LiCuAsSe3 in P2_1/c, No. 14
functional: ML-DFT (r2SCAN)
hole effective mass: 1.60 m₀

Cd3Ga2Si2P4S4 in P-4
functional: ML-DFT (r2SCAN)
ΔEf: -0.56 eV atom⁻¹

NiRh5Te8 in F-43m, No. 216
functional: ML-DFT (r2SCAN)
plasma frequency: 2.51 eV

AgAl24O36 in P2/m, No. 10
functional: ML-DFT (r2SCAN)
modulus of rigidity: 107 GPa

TaVSi2As2 in P4mm, No. 99
functional: ML-DFT (r2SCAN)
ΔEf: -0.49 eV atom⁻¹

amorphous Ge15Sb19Se53Te13
functional: ML-r2SCAN+D3
remark: a learned potential made the glass
predicted electronic gap not counting tail states: 1.53 eV

Pd (0001) surface in P6_3/mmc, No. 194
functional: ML-DFT (r2SCAN)
E_surf: 1.50 J/m^2

SrN6(011) (Fddd)/AgInO2(01-12) (R-3m) junction
functional: ML-r2SCAN+rVV10
remark: this method failed a lab check
interface separation energy: 0.68 J/m^2